Task: estimate the ML-r²SCAN result for the (10-11) surface of Y8Cu7P7Ir2 (space group P63/mmc).
Answer: vacuum work function 3.39 eV

Task: estimate the ML-r²SCAN result for Ti2Al3Sn4(11-1) (space group P21/c).
Answer: vacuum work function 4.24 eV

Q: What does ML-r²SCAN give for ScPd5Al(001) (space group P4/mmm)?
A: The vacuum work function is 4.53 eV.

Q: What does ML-r²SCAN give for GdIrIn(11-21) (space group P-62m)?
A: The vacuum work function is 3.77 eV.

Task: estimate the ML-r2SCAN+rVV10 result for Sc2AcO3(013) (space group Immm).
Answer: vacuum work function 2.82 eV

Q: What does ML-r²SCAN give for Sc2HfB6(11-22) (space group P63/mmc)?
A: The vacuum work function is 3.83 eV.

Q: What does ML-r2SCAN+rVV10 give for Ta5Se2(010) (space group C2/c)?
A: The vacuum work function is 3.95 eV.

Q: What does ML-r²SCAN give for Y2RhPt5(010) (space group Pbam)?
A: The vacuum work function is 4.40 eV.